Predictions of a model fitted to DFT for possibly hypothetical materials

* a-Al<sub>0.43</sub>Zr<sub>0.42</sub>Hf<sub>0.15</sub>O<sub>x</sub>: ML-r2SCAN+rVV10 (remark: a learned potential made the glass) Young's modulus 147 GPa
* tetragonal BaTi<sub>8</sub>WGa<sub>26</sub>AlO<sub>5</sub>(001) surface in I4mm, #107: an ML model of the study of adsorption in HSE06+D4 (starting from r2SCAN+rVV10's structures) adsorption energy of CO by HSE06+D4 -0.69 eV
* rhombohedral B<sub>6</sub>Sb in R-3m, #166, absolute temperature 300 K: ML-r²SCAN isotopically pure lattice thermal conductivity 111 W/(m K)
* F-43m CuBr(110) on P6/mmm TaB2(0001): ML-r2SCAN+rVV10 (remark: this method failed a lab check) work of separation 2.24 J/m²
* film of Cmcm YGe (010) on P-3m1 SrZn<sub>2</sub>As<sub>2</sub> (10-11): ML-r2SCAN+rVV10 with HSE06 band edges (remark: this method failed a lab check) electron barrier 0.41 eV
* monoclinic Ba<sub>2</sub>P<sub>2</sub>Se<sub>6</sub> in P2<sub>1</sub>/c, #14, Se-site N (NSe), in the growth limit that most favours this defect: ML-r2SCAN+rVV10 with HSE06 band edges (remark: further charges may be stable) formation energy with Fermi level in mid gap 1.91 eV
* cubic ZrCu<sub>2</sub>(211) surface in Fd-3m, #227: ML-r²SCAN surface energy 1.87 J/m2
* cubic HfV<sub>2</sub>(311) surface in Fd-3m, #227: ML-PBEsol work function 3.81 eV
* triclinic C<sub>14</sub>H<sub>15</sub>Ru<sub>3</sub>O<sub>4</sub>S in P-1, #2: ML-r2SCAN+rVV10 electron effective mass 10.1 m_e
* amorphous Sb17As24Se59: ML-HSE06 (remark: a learned potential made the glass) estimated gap without tail states 1.99 eV
* hexagonal BeTe in P6<sub>3</sub>mc, #186, Be-site Pd (PdBe): ML-HSE06 (remark: further charges may be stable) transition level above valence band (0/-1) 0.91 eV
* Pd on top of BP (110): ML-r²SCAN interface energy -0.36 J/m²
* CdPS2Br (001) in #12: ML-r²SCAN surface energy 0.09 J/m2
* Pm-3m YPt3(100) on P-4m2 InGaSb2(100) [zincblende (110)], fit 2: ML-r2SCAN+rVV10 with HSE06 band edges (remark: this method failed a lab check) electron barrier 0.00 eV
* tetragonal SnIn<sub>2</sub>Te<sub>4</sub>(001) surface in I-4, #82: an ML model of the study of adsorption in HSE06+D4 (starting from r2SCAN+rVV10's structures) adsorption energy of S by HSE06+D4 0.24 eV
* cubic FeNi<sub>3</sub> in Pm-3m, #221, iron–nickel anti-site defect pair, charge: 0: ML-r²SCAN energy to exchange two nearby atoms 0.63 eV
* hexagonal MnSnO<sub>3</sub>(10-11) surface in P6<sub>3</sub>22, #182: ML-r2SCAN+rVV10 ionization potential 5.12 eV
* film of I4/mmm TiAl<sub>3</sub> (101) on I4/mcm KN<sub>3</sub> (100): ML-r2SCAN+rVV10 with HSE06 band edges (remark: this method failed a lab check) electron barrier 1.87 eV
* a-Si<sub>0.48</sub>Ge<sub>0.26</sub>Nb<sub>0.13</sub>Y<sub>0.13</sub>O<sub>x</sub>: ML-r2SCAN+rVV10 (remark: a learned potential made the glass) formation energy -2.73 eV/atom
* Fd-3m Ge (110)/P6<sub>3</sub>/mmc MoS<sub>2</sub> (0001): ML-r2SCAN+rVV10 with HSE06 band edges valence offset (film less substrate) 0.80 eV
* RbLiBrCl in Cmcm: ML-r2SCAN+rVV10 electron effective mass 0.41 m_e
* KV(WO4)2 in C2/m, (100) surface, from the bulk band edges: ML-HSE06 ionization potential 5.04 eV
* cubic Co<sub>4</sub>HfSe<sub>8</sub> in F-43m, #216: ML-r²SCAN plasma frequency 0.83 eV
* rhombohedral CuCo<sub>2</sub>FeCr<sub>8</sub>O<sub>16</sub> in R3m, #160: ML-r²SCAN bulk modulus 199 GPa
* orthorhombic Y<sub>3</sub>NS<sub>3</sub>(001) surface in Pnma, #62, from the bulk band edges: ML-HSE06 ionization potential 6.36 eV
* cubic GeSi in F-43m, #216, Si-site Fe (FeSi), in the growth limit that most favours this defect: ML-r2SCAN with HSE06 band edges (remark: further charges may be stable) formation energy with Fermi level in mid gap 2.82 eV
* 1L ZrS<sub>3</sub>/Mo (100): ML-r2SCAN+rVV10 unrelaxed work of separation 5.80 J/m²
* crystalline Ag<sub>3</sub>Ti on top of amorphous HfO<sub>2</sub>, with 7 O/nm² at the interface: ML-r²SCAN (remark: a learned potential made the glass) unrelaxed work of separation 3.96 J/m²
* Mo<sub>3</sub>Ir on top of amorphous ZrO<sub>2</sub>: ML-r²SCAN (remark: a learned potential made the glass) unrelaxed work of separation 3.03 J/m²
* tetragonal Pr<sub>2</sub>Ni<sub>4</sub>Ge<sub>3</sub>Si in P-4m2, #115: ML-r²SCAN formation energy -0.71 eV/atom
* a-Ta<sub>0.47</sub>Si<sub>0.4</sub>Al<sub>0.13</sub>O<sub>x</sub>: ML-HSE06 (remark: a learned potential made the glass) estimated gap with tail states 4.90 eV
* amorphous Nb36Hf31Zn21Mg12 oxide: ML-r2SCAN+rVV10 (remark: a learned potential made the glass) formation energy -2.97 eV/atom